Within ML-r²SCAN with HSE06's shift, glassy SiTiBiOx (Si:Ti:Bi = 79:14:7) (remark: a learned potential made the glass; this method failed a lab check) is found to have an estimated Tauc band gap of 4.82 eV.

amorphous Hf59Zr37Ta4 oxide was studied in ML-r²SCAN with HSE06's shift (remark: a learned potential made the glass; this method failed a lab check), where its estimated Tauc band gap equals 5.13 eV.

amorphous Al64Ti36 oxide was studied in ML-r²SCAN with HSE06's shift (remark: a learned potential made the glass; this method failed a lab check), where its estimated Tauc band gap equals 4.27 eV.

Within ML-r²SCAN with HSE06's shift, glassy MgTiOx (Mg:Ti = 50:50) (remark: a learned potential made the glass; this method failed a lab check) is found to have an estimated Tauc band gap of 4.32 eV.

Within ML-r²SCAN with HSE06's shift, glassy LaPSrOx (La:P:Sr = 63:21:16) (remark: a learned potential made the glass; this method failed a lab check) is found to have an estimated Tauc band gap of 5.33 eV.

amorphous Hf69Mg18Nb13 oxide was studied in ML-r²SCAN with HSE06's shift (remark: a learned potential made the glass; this method failed a lab check), where its estimated Tauc band gap equals 4.51 eV.

Within ML-r²SCAN with HSE06's shift, glassy aluminum boron oxide (B/(Al+B) = 0.44) (remark: a learned potential made the glass; this method failed a lab check) is found to have an estimated Tauc band gap of 6.55 eV.

Within ML-r²SCAN with HSE06's shift, glassy YNbOx (Y:Nb = 90:10) (remark: a learned potential made the glass; this method failed a lab check) is found to have an estimated Tauc band gap of 4.63 eV.

glassy Si-Ga-Zr-O-N (cation ratio Si:Ga:Zr = 49:42:9, N/(N+O) = 0.8) was studied in ML-r²SCAN with HSE06's shift (remark: a learned potential made the glass; this method failed a lab check), where its estimated Tauc band gap equals 3.44 eV.

glassy NbLaSiOx (Nb:La:Si = 56:39:5) was studied in ML-r²SCAN with HSE06's shift (remark: a learned potential made the glass; this method failed a lab check), where its estimated Tauc band gap equals 4.54 eV.

Within ML-r²SCAN with HSE06's shift, glassy boron aluminum oxide (Al/(B+Al) = 0.33) (remark: a learned potential made the glass; this method failed a lab check) is found to have an estimated Tauc band gap of 7.14 eV.

glassy BiTiZrOx (Bi:Ti:Zr = 44:35:21) was studied in ML-r²SCAN with HSE06's shift (remark: a learned potential made the glass; this method failed a lab check), where its estimated Tauc band gap equals 3.68 eV.

Within ML-r²SCAN with HSE06's shift, glassy Nb-Si-B-O-N (cation ratio Nb:Si:B = 47:47:6, N/(N+O) = 0.55) (remark: a learned potential made the glass; this method failed a lab check) is found to have an estimated Tauc band gap of 3.11 eV.

amorphous Al5S53Ta42 was studied in ML-r²SCAN with HSE06's shift (remark: a learned potential made the glass; this method failed a lab check), where its estimated Tauc band gap equals 2.61 eV.

Within ML-r²SCAN with HSE06's shift, glassy GeHfBOx (Ge:Hf:B = 67:19:14) (remark: a learned potential made the glass; this method failed a lab check) is found to have an estimated Tauc band gap of 5.06 eV.

glassy BaYPBOx (Ba:Y:P:B = 74:9:9:8) was studied in ML-r²SCAN with HSE06's shift (remark: a learned potential made the glass; this method failed a lab check), where its estimated Tauc band gap equals 4.16 eV.